Estimates for ideal, clean interfaces

surrogate r2SCAN+rVV10 run on I4/mcm CoSn2(100) on Pm-3m ZrIr3(111) finished: work of interfacial separation = 2.73 J/m²
surrogate r2SCAN+rVV10 run on cubic Mo(111)/rhombohedral Sr2NI(0001) interface (remark: this method failed a lab check: work of separation) finished: work of interfacial separation = 0.75 J/m²
surrogate r2SCAN+rVV10 run on rhombohedral Ni3Se2(10-11)/tetragonal LaCuOS(102) interface (remark: this method failed a lab check: work of separation) finished: work of interfacial separation = 0.69 J/m²
surrogate r2SCAN+rVV10 run on P-6m2 WC(10-10) on I4/mcm KInTe2(100) (remark: this method failed a lab check: work of separation) finished: work of interfacial separation = 0.69 J/m²
surrogate r2SCAN+rVV10 run on P21/m Pt6Si5(001) on Cmcm FeAl6(001) finished: work of interfacial separation = 3.4 J/m²
surrogate r2SCAN+rVV10 run on Fm-3m SrSe(100) on Cm B4C(010) finished: work of interfacial separation = 1.27 J/m²
surrogate r2SCAN+rVV10 run on monoclinic TaTe2(20-1)/trigonal PdTe2(0001) interface finished: work of interfacial separation = 0.39 J/m²
surrogate r2SCAN+rVV10 run on P63/mmc MoS2(0001) on R-3c LaAlO3(10-14) finished: work of interfacial separation = 0.39 J/m²
surrogate r2SCAN+rVV10 run on cubic YPd3(111)/hexagonal Co(10-11) interface finished: work of interfacial separation = 3.07 J/m²
surrogate r2SCAN+rVV10 run on trigonal Pr2O2S(0001)/cubic Li2Te(111) interface finished: work of interfacial separation = 0.57 J/m²
surrogate r2SCAN+rVV10 run on hexagonal V2GaC(0001)/trigonal AlPO4(0001) interface (remark: this method failed a lab check: work of separation) finished: work of interfacial separation = 2.42 J/m²
surrogate r2SCAN+rVV10 run on R-3m NaLuS2(10-14) on I41/a BaMoO4(112) finished: work of interfacial separation = 0.83 J/m²
surrogate r2SCAN+rVV10 run on hexagonal MoP(0001)/cubic Ni3Si(110) interface finished: work of interfacial separation = 4.75 J/m²
surrogate r2SCAN+rVV10 run on cubic Co(111)/rhombohedral PdCoO2(01-12) interface finished: work of interfacial separation = 2.8 J/m²
surrogate r2SCAN+rVV10 run on cubic PrHg(111)/hexagonal Ti3AlC2(0001) interface finished: work of interfacial separation = 2.77 J/m²
surrogate r2SCAN+rVV10 run on cubic ZrN(100)/rhombohedral RbLaSe2(0001) interface (remark: this method failed a lab check: work of separation) finished: work of interfacial separation = 0.21 J/m²
surrogate r2SCAN+rVV10 run on Immm CsO(010) on P-6m2 GaSe(0001) finished: work of interfacial separation = 0.32 J/m²
surrogate r2SCAN+rVV10 run on cubic LaSe(100)/tetragonal IrO2(110) interface finished: work of interfacial separation = 3.62 J/m²
surrogate r2SCAN+rVV10 run on cubic Mo(100)/cubic VIr3(111) interface finished: work of interfacial separation = 5.2 J/m²
surrogate r2SCAN+rVV10 run on cubic Rh(110)/orthorhombic CaCl2(110) interface (remark: this method failed a lab check: work of separation) finished: work of interfacial separation = 0.67 J/m²
surrogate r2SCAN+rVV10 run on trigonal PtTe2(0001)/orthorhombic CuSe2(001) interface finished: work of interfacial separation = 0.41 J/m²
surrogate r2SCAN+rVV10 run on Fm-3m ThSe(100) on Pm-3m KZnF3(110) (remark: this method failed a lab check: work of separation) finished: work of interfacial separation = 1.07 J/m²
surrogate r2SCAN+rVV10 run on ScN(001) (rock salt type)/Os(0001) interface (remark: this method failed its lab check) finished: work of separation (WoS) = 2.22 J/m²
surrogate r2SCAN+rVV10 run on hexagonal MoP(10-10)/trigonal Ag2F(10-10) interface finished: work of interfacial separation = 1.41 J/m²
surrogate r2SCAN+rVV10 run on P21/m Ta2Se3(10-1) on Pbcn W2C(010) finished: work of interfacial separation = 1.88 J/m²
surrogate r2SCAN+rVV10 run on cubic Nb3Ge(100)/rhombohedral RbDyO2(10-14) interface (remark: this method failed a lab check: work of separation) finished: work of interfacial separation = 1.68 J/m²
surrogate r2SCAN+rVV10 run on Fd-3m Ti2C(100) on Fd-3m Si(100) (remark: this method failed a lab check: work of separation) finished: work of interfacial separation = 2.63 J/m²
surrogate r2SCAN+rVV10 run on orthorhombic Nb5B6(010)/tetragonal IrO2(110) interface finished: work of interfacial separation = 5.18 J/m²
surrogate r2SCAN+rVV10 run on tetragonal Pt3Ge(101)/rhombohedral ZnPtF6(01-12) interface (remark: this method failed a lab check: work of separation) finished: work of interfacial separation = 0.78 J/m²
surrogate r2SCAN+rVV10 run on orthorhombic K2Se3(100)/cubic InAs(110) interface finished: work of interfacial separation = 0.63 J/m²
surrogate r2SCAN+rVV10 run on cubic SrO(100)/monoclinic LaTaO4(001) interface finished: work of interfacial separation = 1.24 J/m²
surrogate r2SCAN+rVV10 run on tetragonal Hf3Te2(001)/cubic BaF2(111) interface (remark: this method failed a lab check: work of separation) finished: work of interfacial separation = 0.29 J/m²